crystal	symmetry	method	interband ε2 (5 eV)
Zr2Rh2Sn	P42nm	ML-r2SCAN meta-GGA	12.5
MgSc$_{3}$Cr$_{12}$B$_{16}$	P2/m	ML-r2SCAN meta-GGA	10.2
Ra$_{2}$YbReO$_{6}$	Fm-3m	ML-r2SCAN meta-GGA	2.36
AlC$_{2}$	I4/mmm	ML-r2SCAN meta-GGA	3.85
Ca$_{2}$Os$_{2}$Ga	Immm	ML-r2SCAN meta-GGA	6.46
Sc2SbO	R3m	ML-r2SCAN meta-GGA	7.25
InNi$_{2}$Ac	P4/mmm	ML-r2SCAN meta-GGA	6.85
SrNiAu$_{4}$	R3m	ML-r2SCAN meta-GGA	4.80
ZrCdSi	P-3m1	ML-r2SCAN meta-GGA	9.5
Ca3Ag2Pt4	C2/m	ML-r2SCAN meta-GGA	5.38
LaNi$_{9}$Si$_{3}$	C2/m	ML-r2SCAN meta-GGA	7.42
Sr$_{4}$ZnPt$_{3}$	P4/mmm	ML-r2SCAN meta-GGA	4.08
Fe$_{2}$NbSi$_{2}$	P4/mbm	ML-r2SCAN meta-GGA	10.9
La$_{2}$Ag$_{3}$ZnBi$_{4}$	P-1	ML-r2SCAN meta-GGA	6.40
Zr4NO	I41md	ML-r2SCAN meta-GGA	7.65
Ba2ZnGa2Ag	P63/mmc	ML-r2SCAN meta-GGA	4.65
Y$_{4}$GeS$_{3}$	I4/mmm	ML-r2SCAN meta-GGA	5.43
La4Ni2AlB6	R-3m	ML-r2SCAN meta-GGA	7.73
YAu$_{3}$Al$_{2}$	Cmcm	ML-r2SCAN meta-GGA	6.34
NiPt$_{2}$PbSb$_{2}$	P6$_{3}$/mmc	ML-r2SCAN meta-GGA	7.99
Pt$_{2}$Au$_{8}$Sn	C2/m	ML-r2SCAN meta-GGA	5.71
PtPdZn$_{2}$	P4/mmm	ML-r2SCAN meta-GGA	6.32
Ga$_{7}$Zr$_{2}$	P-31m	ML-r2SCAN meta-GGA	8.7
Th$_{4}$Sn$_{3}$BiPd$_{4}$	F-43m	ML-r2SCAN meta-GGA	10.6